- glassy Pd0.56Zr0.44: ML-DFT-r2SCAN (remark: a learned potential made the glass) ρ 8.61 g/cc